Approximate values: calculated results with some random noise added.

Evaluating the total energy with the impurity replacing Ge in the interior of Ge minus that with it at the main interface site for an interfacial Se_Ge or Se_Si defect in the Ge/Si(001) heterostructure (1.69·10¹⁴ at./cm²) with approximate DFT (r2SCAN) gives 0.12 eV.
Based on approximate DFT (r2SCAN), the energy for Ga-site substitution in the second In₀.₂₅Ga₀.₇₅As atomic layer with respect to the main interfacial site for Si in place of Ga or In at the interface of In0.25Ga0.75As on GaAs(001) (1.56×10¹⁴ per cm²) is estimated at about 0.0 eV.
Approximate hybrid DFT (HSE06) puts the total energy with the impurity replacing Si in the interior of Si minus that with it at the main interface site for substitutional Bi on Ge or Si sites at the Si/Si₀.₇₅Ge₀.₂₅(001) heterointerface (1.66·10¹⁴ at./cm²) (remark: the alloy is an ordered stand-in) at -0.03 eV.
Property: dopant energy on the Si lattice site in the second Si atomic layer from the interface, relative to the primary interface site; system: phosphorus occupying Ge or Si lattice sites at the interface of Si₀.₅Ge₀.₅ on (001)-oriented silicon (1.69·10¹⁴ at./cm²) (remark: the alloy is an ordered stand-in); approximate hybrid DFT (HSE06) value: -0.01 eV.
Approximate hybrid DFT (HSE06) predicts the relative energy when substituting for Si in the first Si atomic layer (main interface site = 0) for S in place of Ge or Si at the interface of Si0.5Ge0.5 on Si(001) (1.69×10¹⁴ per cm²) (remark: the alloy is an ordered stand-in) to be -0.03 eV.
We consider Li_i at the Ge/Si₀.₂₅Ge₀.₇₅(001) heterointerface (1.59·10¹⁴ at./cm²) (remark: the alloy is an ordered stand-in), for which the approximate DFT (r2SCAN) interstitial energy in the Si₀.₂₅Ge₀.₇₅ interior with respect to the main interface site is about -0.06 eV.
Based on approximate hybrid DFT (HSE06), the energy difference ΔE (Si site in the bulk-like region of Si₀.₇₅Ge₀.₂₅ minus main interfacial site) for indium occupying Ge or Si lattice sites at the interface of Si₀.₇₅Ge₀.₂₅ on (001)-oriented silicon (1.69·10¹⁴ at./cm²) (remark: the alloy is an ordered stand-in) is estimated at -0.05 eV.
Entry for Zn replacing Al or Ga at the interface of Al₀.₂₅Ga₀.₇₅As grown on GaAs(001) (1.56·10¹⁴ at./cm²): approximate DFT (r2SCAN) energy difference ΔE (Al site in the bulk-like region of Al₀.₂₅Ga₀.₇₅As minus main interfacial site) = about 0.09 eV.
With the approximate DFT (r2SCAN) functional, the ΔE (interstitial in Ge bulk minus main interface site) for interstitial Cu at the Ge/Si(110) interface (1.59·10¹⁴ at./cm²) (remark: another sort of site lies lower) works out to 0.5 eV.
We report the approximate DFT (r2SCAN) total energy with the impurity replacing As in the first atomic layer of Al₀.₂₅Ga₀.₇₅As minus that with it at the main interface site for the Al₀.₂₅Ga₀.₇₅As/GaAs(001) heterojunction with an interfacial O_As defect (1.56·10¹⁴ at./cm²) as about -0.02 eV.
Entry for the InAs/GaSb(001) heterojunction with an interfacial Mn_Ga defect (1.33·10¹⁴ at./cm²): approximate DFT (r2SCAN) energy on the Ga site in the eighth atomic layer of GaSb relative to the main interface site = about 0.1 eV.
Going by approximate DFT (r2SCAN), the energy for P-site substitution in the second InP atomic layer with respect to the main interfacial site for N replacing As or P at the interface of In₀.₅Ga₀.₅As grown on InP(001) (1.43·10¹⁴ at./cm²) should be about 0.05 eV.
